Sr(PF6)F (space group P-1, no. 2) by ML-r²SCAN+SOC => conduction spin splitting coefficient α 0.0000 eV Å
PbYMo2O8 (space group P-1, no. 2) by ML-r²SCAN+SOC => conduction spin splitting coefficient α 0.0000 eV Å
Cs3KAu2Sb2 (space group Pm) by ML-r²SCAN+SOC => conduction spin splitting coefficient α 0.1948 eV Å
BaMg2Se3 (space group Immm, no. 71) by ML-r²SCAN+SOC => conduction spin splitting coefficient α 0.0000 eV Å
MgCdPF (space group P4/nmm, no. 129) by ML-r²SCAN+SOC => conduction spin splitting coefficient α 0.0000 eV Å
Mg3CrHg8P17 (space group Cmmm, no. 65) by ML-r²SCAN+SOC => conduction spin splitting coefficient α 0.0000 eV Å
Ba9Sr2CaAl6Bi14 (space group P21/c) by ML-r²SCAN+SOC => conduction spin splitting coefficient α 0.0000 eV Å
Rb2SnAsH (space group P21/m, no. 11) by ML-r²SCAN+SOC => conduction spin splitting coefficient α 0.0000 eV Å
KAcOS (space group P3) by ML-r²SCAN+SOC => conduction spin splitting coefficient α 0.0721 eV Å
La2AsCuS5 (space group Pnma, no. 62) by ML-r²SCAN+SOC => conduction spin splitting coefficient α 0.0000 eV Å
La2ZrN2Se2 (space group I4/mmm, no. 139) by ML-r²SCAN+SOC => conduction spin splitting coefficient α 0.0000 eV Å
C5H10N2O8Zn (space group P-1) by ML-r²SCAN+SOC => conduction spin splitting coefficient α 0.0000 eV Å